{"compound": "amorphous In66Sn25Co9 oxide", "method": "ML-r2SCAN with HSE06's shift", "remark": "a learned potential made the glass; this method failed a lab check", "predicted E_g (Tauc) [eV]": 2.1}
{"compound": "NbOI2 (0 0 1) surface", "space_group": "#5", "method": "ML-r2SCAN", "ionization potential (IP) [eV]": 5.5}
{"compound": "α-V2C(010)/rhombohedral yttrium oxyfluoride (0001) interface", "method": "ML-r2SCAN+rVV10 with HSE06 band edges", "remark": "this method failed a lab check", "φ_Bn [eV]": 1.8}
{"compound": "cubic potassium chloride (100)/monoclinic lanthanum tantalate (001) stack", "method": "ML-r2SCAN+rVV10 with HSE06 band edges", "valence band offset (KCl relative to LaTaO4) [eV]": -0.7}
{"compound": "Ca4Bi2O", "space_group": "#139", "system": "F_{O}, in the growth that favours it most", "method": "ML-r2SCAN+rVV10 with HSE06 band edges", "remark": "further charges may be stable", "formation energy for E_F in the middle of the band gap [eV]": -0.2}
{"compound": "Ge5Te6", "space_group": "#166", "method": "ML-r2SCAN+rVV10", "predicted VBM–CBM gap [eV]": 0.0}
{"compound": "Si–Na–O glass (27.2 at.% Si, 12.2 at.% Na and 60.6 at.% O)", "method": "ML-r2SCAN with HSE06's shift", "remark": "a learned potential made the glass; this method failed a lab check", "predicted E_g (Tauc) [eV]": 6.0}
{"compound": "In0.5Ga0.5As/In0.4375Al0.5625As interface (substrate: GaSb(001))", "method": "ML-HSE06 with spin–orbit coupling", "remark": "this method failed a lab check", "valence band offset (In0.5Ga0.5As relative to In0.4375Al0.5625As) [eV]": 0.3}